Wherever a method is named below, the value is a machine-learned estimate of what it would give, not a calculation or measurement. Some random noise has been added.

The entry for W on Si's site next to Y on Ge's site in zinc-blende SiGe (F-43m, an ordered alloy) records the estimated HSE06 hybrid DFT complex binding energy for neutral pair from neutral constituents (> 0 is attractive) as 2.4 eV.
Using estimated HSE06 hybrid DFT, we find that the interstitial-to-cluster binding energy for the Sc_i defect trapped by the S2V complex in diamond cubic Si (Fd3̄m) (remark: all defects neutral) is 2.67 eV.
The predicted association energy (neutral pair from neutral constituents, positive if bound) for the W–Bi complex (Wᵢ–Bi_N) in wurtzite GaN, using estimated HSE06 hybrid DFT, is about 1.24 eV.
Estimated HSE06 hybrid DFT predicts the association energy for neutral defects (positive if bound) for the (P_Si + Br_Si) complex in zinc-blende SiGe (ordered alloy) to be about 0.89 eV.
The estimated r2SCAN meta-GGA result for the dopant segregation energy (positive if the dopant prefers the semiconductor interior to every interface site) of one H atom in an interstitial position at the plane of contact between PdGa and Si(111) (remark: an idealized interface) is -0.7 eV.
The table lists the estimated HSE06 hybrid DFT binding energy for neutral defects (> 0 is attractive) for a pair made of Ag on a lattice site and Ta on a lattice site (AgGe–TaGe) in diamond-cubic germanium (Fd-3m) as about 1.1 eV.
This section concerns the Mo(110)/polar orthorhombic hafnia-structured ZrO2(210) junction incorporating 3.4e14 N atoms per square centimetre (remark: not checked against measurements), whose interfacial work of separation in estimated r2SCAN meta-GGA is 1.1 J m-2.
We report the estimated HSE06 hybrid DFT trapping energy (energy released when the neutral cluster binds one more neutral interstitial) for the O_i defect added to the dopant-decorated vacancy Ga3V in α-Ge as 3.1 eV.
In estimated r²SCAN+rVV10, the work of separation (relaxed, with the impurity staying on whichever surface gives the lower energy) associated with Sn(100) on B-terminated ZrB2(0001) with O at a dose of 8.0e14 cm^-2 where the two meet (remark: this method has passed no lab check, and failed one on pairs that react) is about 1.0 J m-2.
Evaluating the binding energy (positive if they attract) (between neutral defects) for Ge on Sc's site next to Li on Sc's site in cubic Sc2O3 (Ia-3) with estimated HSE06 hybrid DFT gives 4.9 eV.
Here the segregation energy (negative when the best interface site is more stable than a site inside the semiconductor) for an extra Cu atom between lattice sites at the buried interface of LaSi (FeB type)-covered Ge(110) (remark: an idealized interface) is given by estimated r2SCAN meta-GGA as about -1.8 eV.
When Sb at a site normally held by Si at the buried interface of HfTiO4-covered Si(001) (remark: an idealized interface; a learned potential made the glass) is treated with estimated r2SCAN meta-GGA, the interfacial segregation energy is -0.26 eV.
With estimated r2SCAN meta-GGA, the separation energy per unit area (after relaxation, impurity kept on the side that minimizes the energy) for TiAl(101) bonded to IrO2(100) with 12.7 Mg atoms per square nanometre in between (remark: not checked against measurements) is 2.7 J m-2.
For an interstitial Na atom placed at the ZrVSi-on-SiGe(001) interface (remark: an idealized interface), the interface segregation energy (referenced to the dopant inside the semiconductor, negative if the best interface site attracts it) expected from estimated r2SCAN meta-GGA is -0.72 eV.
Checked the estimated r2SCAN meta-GGA interface segregation energy (lowest-energy interface site minus semiconductor bulk site) for the Ca/Si(110) interface with a single N atom replacing Si (remark: an idealized interface) and got -2.3 eV.
